# Learned estimates of DFT results for possibly hypothetical materials (not simulated directly)

Calculations on BaIn2Sn9 (R-3m) with ML-r2SCAN yield a volume-normalised absorption cross-section of a small spherical particle in water over 400–700 nm of 8.23 μm²/μm³.
With ML-r2SCAN, we obtain for Sn4Mo3Pd (P4/mmm) a volume-normalised absorption cross-section of a small spherical particle in water over 400–700 nm of 11.4 μm²/μm³.
With ML-r2SCAN, we obtain for ZrPdZn (Immm) a volume-normalised absorption cross-section of a small spherical particle in water over 400–700 nm of 16.0 μm²/μm³.
With ML-r2SCAN, we obtain for YRuRhB2 (I-4m2) a volume-normalised absorption cross-section of a small spherical particle in water over 400–700 nm of 15.5 μm²/μm³.
With ML-r2SCAN, we obtain for Sr8Cu2Ir (C2/m) a volume-normalised absorption cross-section of a small spherical particle in water over 400–700 nm of 45.6 μm²/μm³.
Calculations on HfZrTiO (R3m, no. 160) with ML-r2SCAN yield a volume-normalised absorption cross-section of a small spherical particle in water over 400–700 nm of 14.4 μm²/μm³.
Calculations on Zr9Ga4CuPdPt (P1) with ML-r2SCAN yield a volume-normalised absorption cross-section of a small spherical particle in water over 400–700 nm of 16.2 μm²/μm³.
With ML-r2SCAN, we obtain for CuMo3 (Cmcm, no. 63) a volume-normalised absorption cross-section of a small spherical particle in water over 400–700 nm of 9.0 μm²/μm³.
Calculations on Sc3As3Sn2Si (P-62m, no. 189) with ML-r2SCAN yield a volume-normalised absorption cross-section of a small spherical particle in water over 400–700 nm of 11.5 μm²/μm³.
Calculations on Ta3SiS6 (P6322, no. 182) with ML-r2SCAN yield a volume-normalised absorption cross-section of a small spherical particle in water over 400–700 nm of 7.30 μm²/μm³.
With ML-r2SCAN, we obtain for Dy2CuAl7 (P4mm, no. 99) a volume-normalised absorption cross-section of a small spherical particle in water over 400–700 nm of 10.5 μm²/μm³.
With ML-r2SCAN, we obtain for Zr2Al4Zn3 (C2/m, no. 12) a volume-normalised absorption cross-section of a small spherical particle in water over 400–700 nm of 10.6 μm²/μm³.
With ML-r2SCAN, we obtain for Zr3Pd7As4 (C2/m) a volume-normalised absorption cross-section of a small spherical particle in water over 400–700 nm of 13.0 μm²/μm³.
With ML-r2SCAN, we obtain for Y3Pt4Ge2 (C2/m, no. 12) a volume-normalised absorption cross-section of a small spherical particle in water over 400–700 nm of 21.1 μm²/μm³.
With ML-r2SCAN, we obtain for La4Al4Pd3Ru (Pnma, no. 62) a volume-normalised absorption cross-section of a small spherical particle in water over 400–700 nm of 16.8 μm²/μm³.
With ML-r2SCAN, we obtain for Sr2NiGa7 (P4mm, no. 99) a volume-normalised absorption cross-section of a small spherical particle in water over 400–700 nm of 14.0 μm²/μm³.
Calculations on ScNiB4 (Cmmm, no. 65) with ML-r2SCAN yield a volume-normalised absorption cross-section of a small spherical particle in water over 400–700 nm of 15.2 μm²/μm³.
Calculations on Zr2BSb (P63/mmc, no. 194) with ML-r2SCAN yield a volume-normalised absorption cross-section of a small spherical particle in water over 400–700 nm of 15.6 μm²/μm³.
With ML-r2SCAN, we obtain for InAg2 (P6/mmm, no. 191) a volume-normalised absorption cross-section of a small spherical particle in water over 400–700 nm of 13.7 μm²/μm³.
With ML-r2SCAN, we obtain for Pt7Cu2 (P-31m) a volume-normalised absorption cross-section of a small spherical particle in water over 400–700 nm of 13.7 μm²/μm³.
Calculations on ScFGa2 (Cmcm, no. 63) with ML-r2SCAN yield a volume-normalised absorption cross-section of a small spherical particle in water over 400–700 nm of 13.1 μm²/μm³.
Calculations on VFeZn2Ir2Ga2 (P-4m2, no. 115) with ML-r2SCAN yield a volume-normalised absorption cross-section of a small spherical particle in water over 400–700 nm of 13.0 μm²/μm³.
Calculations on Cr2PtAl (P4/mmm, no. 123) with ML-r2SCAN yield a volume-normalised absorption cross-section of a small spherical particle in water over 400–700 nm of 11.3 μm²/μm³.
With ML-r2SCAN, we obtain for Li5Cu2Ge2 (P-3m1, no. 164) a volume-normalised absorption cross-section of a small spherical particle in water over 400–700 nm of 17.1 μm²/μm³.